# Approximate values from a learned model for materials that may not exist (not simulated directly)

amorphous SiO2/HfO2 with a mixed-oxide dipole layer (50% Ra, 50% W) | ML-r2SCAN meta-GGA (remark: a learned potential made the glass; this method failed a lab check; the HfO2 is largely crystalline) | threshold-voltage change (ΔVTH) -0.810 V